Estimated by a model fitted to DFT

θ-Al2O3, F_i interstitial beside beryllium substituting for aluminum by ML-estimated HSE06 → binding energy of the 0 complex 1.26 eV
bixbyite Y2O3, Ca substituting for Y paired with Ti substituting for Y at nearest-neighbour distance by surrogate HSE06 → binding energy associated with Ca_Y(-1) + Ti_Y(-1) → Ca_Y–Ti_Y(-2) -0.14 eV
wurtzite GaN in P63mc, Se on the N site paired with a vacant Ga site by ML-predicted HSE06 → binding energy for all-neutral constituents 4.5 eV
beta-Si3N4 in P63/m, Fe-on-Si substitution paired with Sn substituting for Si at nearest-neighbour distance by ML-predicted HSE06 → pair binding energy at total charge -2 0.11 eV